A fitted model's guesses for materials that may not exist

With ML-r²SCAN, we obtain for Al6Cu3La2Zn8 (Fmm2) a cohesive energy of 3.08 eV/atom.

Calculations on Bi6CaLa5 (C2/m) with ML-r²SCAN+rVV10 yield a ρλ product along the least favorable axis of 45.9 ×10⁻¹⁶ Ω m².

With ML-r²SCAN, we obtain for CGaOY (P-1) a predicted slope of the minimum direct gap vs. ln(V/V_0) of -1.63 eV.

Calculations on BaPaTaO6 (Pna21) with ML-r²SCAN shifted to the HSE06 gap yield a long-wavelength birefringence of 0.039.